Neural-network predictions

Crystal; Space group; Functional; Unsigned hydrostatic piezo coefficient dh [pC/N]
SbScO3; No. 161; ML-r2SCAN; 30.27
Cd3MgMn2O8; P4mm; ML-r²SCAN+U and HSE06; 2.79
Ag2AlBSe4; No. 82; ML-r2SCAN; 0.01
Al2Ge2TeO3; No. 5; ML-r2SCAN; 5.54
AgPSe2; P21; ML-r2SCAN; 8.58
ScSiNbO6; No. 102; ML-r2SCAN; 2.98
CuPtAsS2; No. 36; ML-r2SCAN; 0.67
SnAsN3; No. 4; ML-r2SCAN; 3.25
Ca3MgZn7Cd21O32; No. 20; ML-r2SCAN; 0.03
Ni4ZrGeO8; F-43m; ML-r²SCAN+U and HSE06; 0.07
Bi2RhAuO6 (bismuth rhodium gold oxide); No. 160; ML-r2SCAN; 18.66
Na4MgAg2PbS14; Cc; ML-r²SCAN+rVV10 and r²SCAN; 6.12
SrCa6Zr2Ti2FeO16; No. 99; ML-r²SCAN+U and HSE06; 6.65
MgBeSe2; Pna21; ML-r2SCAN; 0.47
Ga4SnS8 (gallium tin sulfide); No. 160; ML-r2SCAN; 1.33
Sr2AlTiSn2O9F; No. 1; ML-r2SCAN; 2.11